Learned estimates of DFT results for materials that may not exist:

We ran ML-r2SCAN on a GdNaRb2Cl6(110) slab (space group No. 225) and found that its VBM depth below vacuum is 7.22 eV. When amorphous B42Si38Ba20 oxynitride with 36% N is calculated with ML-r2SCAN+rVV10 (remark: a learned potential made the glass), the formation energy per atom is -2.21 eV/atom. When BaSrMoSn (space group Amm2) is calculated with ML-r2SCAN, the estimated band gap is 0.00 eV. When C13H9BrN4 (space group No. 9) is calculated with ML-r2SCAN+rVV10, the estimated band gap is 2.72 eV. We ran ML-r2SCAN on Ir2CaSiAs (space group No. 129) and found that its estimated band gap is 0.00 eV. When a FeTlCs2O4(011) slab (space group No. 2) (from the bulk band edges) is calculated with ML-HSE06, the VBM depth below vacuum is 4.46 eV. We ran ML-HSE06 + SOC on the Al0.8125In0.1875As/Si0.875Ge0.03125Sn0.09375 heterojunction, strained to InP (001) (remark: this method failed a lab check) and found that its VBO (In0.1875Al0.8125As − Si0.875Ge0.03125Sn0.09375) is -0.53 eV. We ran an ML model of a dielectric-dependent hybrid + SOC on the β-Ga1.25Al0.75O3/β-Al1.5In0.25Ga0.25O3 heterojunction, strained to β-In0.25Ga1.75O3 (010) (remark: this method failed a lab check) and found that its CBO (β-Al1.5In0.25Ga0.25O3 − β-Al0.75Ga1.25O3) is 0.23 eV. We ran ML-HSE06 + SOC on the In0.125Ga0.875As0.125Sb0.875/InP heterojunction, strained to GaSb (001) (remark: this method failed a lab check) and found that its CBO (InP − In0.125Ga0.875As0.125Sb0.875) is -0.21 eV. We ran ML-r2SCAN+rVV10 on the ZrC(100)/MgAu(100) interface, coincidence cell 4 (remark: this method failed a lab check) and found that its interfacial work of separation is 1.88 J/m². When WSe2(0001)/TlCl(110) is calculated with ML-r2SCAN+rVV10 with HSE06 band edges, the VBO (WSe2 − TlCl) is 0.80 eV. When a dibarium silicate(114) slab (space group No. 139) (from the bulk band edges) is calculated with ML-r2SCAN, the VBM depth below vacuum is 3.79 eV.